ML estimates (not first-principles results):

Mn3TcAs2P2O14 (space group Cm); ML-r²SCAN+U; m_e* 7.0 m0
LiGa2AsS2 (space group R32); ML-r²SCAN+rVV10; m_e* 0.234 m0
Tl3Tm2Br9 (space group Cm); ML-r²SCAN+rVV10; m_e* 1.17 m0
SrFeWS2N5 (space group P1); ML-r²SCAN+rVV10; m_e* 4.4 m0
Ce3PuO4Cl4 (space group P4mm); ML-r²SCAN+U; m_e* 5.6 m0
La2P2S6 (space group P21/c); ML-r2SCAN; m_e* 1.99 m0
BiCo2GaO5 (space group P-1); ML-r2SCAN; m_e* 0.63 m0
CaZrZnP2O10 (space group C2/c); ML-r²SCAN+U; m_e* 4.2 m0
Na3PdSc3O8 (space group R-3m); ML-r2SCAN; m_e* 1.12 m0
LiLaS2 (space group P21/c); ML-r2SCAN; m_e* 0.82 m0
KAs3Te2 (space group C2/m); ML-r²SCAN+rVV10; m_e* 0.29 m0
ScMnTi(PO4)3 (space group Cc); ML-r²SCAN+U; m_e* 21.6 m0
CsV3O6(SeO3)2 (space group P63); ML-r2SCAN; m_e* 10.6 m0
HfP2O7 (hafnium diphosphate) (space group R3); ML-r2SCAN; m_e* 1.86 m0
RuSi15B8P8 (space group C2); ML-r2SCAN; m_e* 0.44 m0
Hg2CoTa2O8 (space group C2/c); ML-r²SCAN+U; m_e* 0.87 m0
GaCrS3 (space group Cmc21); ML-r²SCAN+rVV10; m_e* 2.21 m0
C6H8SrN10O2 (space group Fdd2); ML-r²SCAN+rVV10; m_e* 10.5 m0
C7H3Cl2NO4 (space group P-1); ML-r²SCAN+rVV10; m_e* 6.7 m0
Ca2LaScSe5 (space group Cmc21); ML-r²SCAN+rVV10; m_e* 0.62 m0
C10H8Ni4O2 (space group P-1); ML-r²SCAN+rVV10; m_e* 4.2 m0
Li6IAt5 (space group C2/m); ML-r2SCAN; m_e* 0.271 m0
CdSnSeBr2 (space group C2/c); ML-r²SCAN+rVV10; m_e* 0.49 m0
CaZn7P4F4 (space group I-42d); ML-r2SCAN; m_e* 0.263 m0